Rough figures, taken from calculations and perturbed at random

{"formula": "Si", "case": "B-vacancy complex", "xc": "approximate HSE06 hybrid DFT", "E(+1/0) - E_VBM [eV]": 0.22}
{"formula": "monoclinic HfO2", "sg": "P21/c", "case": "Al replacing Hf complexed with In replacing Hf", "xc": "approximate HSE06 hybrid DFT", "remark": "the host may rearrange around Al_Hf–In_Hf(0)", "E_bind (positive = bound) for (Al_Hf–In_Hf)× from Al_Hf× + In_Hf× [eV]": 1.78}
{"formula": "Al1 N1", "case": "Mg replacing Al complexed with Mg replacing Al", "xc": "approximate HSE06 hybrid DFT", "E_bind (positive = bound) for (Mg_Al–Mg_Al)′ from Mg_Al′ + Mg_Al× [eV]": -0.09}
{"formula": "monoclinic Ga1 In1 O4 Zn1", "sg": "P2/m", "case": "zinc divacancy, alloy in an ordered configuration", "xc": "approximate HSE06 hybrid DFT", "remark": "v_Zn–v_Zn(0) can rearrange into a lower defect; v_Zn–v_Zn can rearrange into a lower defect", "E_bind (positive = bound) for EF at midgap [eV]": 0.06}
{"formula": "C", "sg": "Fd-3m", "case": "Mg on C's site next to interstitial H", "xc": "approximate HSE06 hybrid DFT", "E_bind (positive = bound) for EF at midgap [eV]": 3.88}
{"formula": "monoclinic Hf1 O4 Zr1", "sg": "Pc", "case": "Y replacing Zr, alloy in an ordered configuration", "xc": "approximate HSE06 hybrid DFT", "remark": "the host may rearrange around Y_Zr(+1)", "E(+1/0) - E_VBM [eV]": 0.59}
{"formula": "cubic Y2O3", "sg": "Ia-3", "case": "Al replacing Y complexed with Zr replacing Y", "xc": "approximate HSE06 hybrid DFT", "E(+1/0) - E_VBM [eV]": 5.25}
{"formula": "alpha-quartz SiO2", "case": "As replacing Si complexed with P replacing Si", "xc": "approximate HSE06 hybrid DFT", "remark": "the host may rearrange around As_Si–P_Si(0)", "E_bind (positive = bound) for EF at midgap [eV]": 0.76}